| Compound | Symmetry | Theory | Bulk modulus [GPa] |
|---|---|---|---|
| La5AgGa2 | I4/mcm | ML-r2SCAN meta-GGA | 42 |
| triclinic Cu₈Ga₇ScPo₈S₈ | P1̄, No. 2 | ML-r2SCAN meta-GGA | 52 |